Predictions of a model fitted to DFT for known or invented materials (not simulated directly)

With ML-HSE06+SOC, we obtain for the In₀.₅Al₀.₃₁₂₅Ga₀.₁₈₇₅As/Cd₀.₆₈₇₅Mg₀.₃₁₂₅S₀.₁₈₇₅Se₀.₈₁₂₅ interface on InP(001) (remark: this method failed a lab check) a VBO (In₀.₅Al₀.₃₁₂₅Ga₀.₁₈₇₅As − Cd₀.₆₈₇₅Mg₀.₃₁₂₅S₀.₁₈₇₅Se₀.₈₁₂₅) of 0.98 eV.